# Neural-network predictions (not first-principles results)

the TaCO₄(110) surface in P4/n (from the bulk band edges) was studied in ML-HSE06, where its ionization energy equals 8.73 eV.
Within ML-HSE06+SOC, GaAs0.125Sb0.875/In0.25Al0.75As0.1875Sb0.8125 on InP(001) (remark: this method failed a lab check) is found to have an electron barrier from the first layer into the second of 0.08 eV.
Within ML-HSE06+SOC, the AlₓGa₁₋ₓSb (x = 0.25)/In₀.₂₅Al₀.₇₅As₀.₅₆₂₅Sb₀.₄₃₇₅ heterojunction on GaSb(001) (remark: this method failed a lab check) is found to have an electron barrier from the first layer into the second of -0.01 eV.
the Nd₃TiCo₃Si₆Pt₅(010) surface in Cmmm was studied in ML-r²SCAN, where its surface energy equals 1.59 J/m².
A Mn_Mo center in SrMo₃O₁₀ in P2₁/c was studied in ML-HSE06 (remark: further charges may be stable), where its transition level above valence band (0/-1) equals 2.21 eV.
Ag₂₃(Y₂)₂₄ in C2/m was studied in ML-HSE06, where its predicted band gap equals 0.00 eV.
a P6̄m2 NbN(101̄0)/Pnma YF₃(010) stack was studied in ML-r2SCAN+rVV10 (remark: this method failed a lab check), where its work of separation equals 0.53 J/m².
Within ML-r2SCAN+rVV10, CuPd(110) on PtSi(111) (MnP structure) (remark: this method failed a lab check) is found to have a work of separation of 3.18 J/m².
LaBi₃Te₆ in R3m was studied in ML-r2SCAN+rVV10, where its mean lattice thermal conductivity with one isotope of each element at 300 K by the Boltzmann equation in r2SCAN equals 1.34 W/(m K).
the CuIn₂F₈(111) surface in C2/m was studied in ML-r2SCAN+U+rVV10, where its surface energy equals 0.59 J/m².
the CsAlC(110) surface in F4̄3m was studied in ML-r²SCAN, where its ionization energy equals 2.03 eV.
a-Ta₀.₆₆La₀.₃₄Ox was studied in ML-r2SCAN+rVV10 (remark: a learned potential made the glass), where its formation energy equals -3.32 eV/atom.
In and Al on each other's sites in CaAlIn₄ in Cmcm (charge: 0) was studied in ML-r²SCAN, where its energy to exchange two nearby atoms equals 0.17 eV.
a Fm3̄m BaF₂(110)/I4₁/amd CaCrO₄(100) junction was studied in ML-r2SCAN+rVV10 with HSE06 band edges, where its valence offset (film less substrate) equals -1.18 eV.
CsNaMg2Tl2F8 in I4mm was studied in ML-HSE06, where its predicted band gap equals 5.37 eV.
Within ML-r2SCAN+rVV10, As₂₂H₂₆O₆Se in Amm2 is found to have a hole mass of 3.12 m_e.